At the ML-r2SCAN meta-GGA level, the (31-2) surface of NaBa2Y2AsS4 (space group C2/m) shows an ionization potential (IP) of 3.78 eV.
According to ML-r2SCAN+rVV10, PdZn2O4 (space group Imma, #74) has a formation enthalpy of -1.21 eV atom⁻¹.